Neural-network predictions for materials that may not exist (not calculations)

Within ML-DFT-HSE06, InTeO4 [Pnna] is found to have a reflectance below the gap of 0.125.

CsH2PO4 [P2_1/m] was studied in ML-r2SCAN and HSE06, where its reflectance below the gap equals 0.0401.

La11Te2N3O22 [P-1] was studied in ML-r2SCAN and r2SCAN+rVV10, where its reflectance below the gap equals 0.117.

K3Y2BiS6 [C2/m] was studied in ML-r2SCAN and r2SCAN+rVV10, where its reflectance below the gap equals 0.150.

Within ML-DFT-r2SCAN, BiGa3O6 [P-1] is found to have a reflectance below the gap of 0.120.

Within ML-r2SCAN+U and HSE06, Mn2VF6 [P4_2/mnm] is found to have a reflectance below the gap of 0.0431.

MnTi2TeO8 [Cmmm] was studied in ML-r2SCAN+U and HSE06, where its reflectance below the gap equals 0.148.

Y2InTaO7 [P-3m1] was studied in ML-DFT-HSE06, where its reflectance below the gap equals 0.118.

Within ML-DFT-HSE06, NaLa4AlO8 [Cmmm] is found to have a reflectance below the gap of 0.111.

Si2Se3O [Aea2] was studied in ML-r2SCAN and r2SCAN+rVV10, where its reflectance below the gap equals 0.119.

Within ML-DFT-HSE06, TlInO2 [R-3m] is found to have a reflectance below the gap of 0.184.

Rb2RhO4 [Pnma] was studied in ML-DFT-HSE06, where its reflectance below the gap equals 0.080.

CaBi2PdO6 [R3] was studied in ML-DFT-HSE06, where its reflectance below the gap equals 0.182.

Cs2CaH4 [I4/mmm] was studied in ML-DFT-r2SCAN, where its reflectance below the gap equals 0.074.

BaPr2Ge3O10 [Cmcm] was studied in ML-DFT-HSE06, where its reflectance below the gap equals 0.095.

Within ML-DFT-r2SCAN, Ba2Co2O5 [I41/amd] is found to have a reflectance below the gap of 0.169.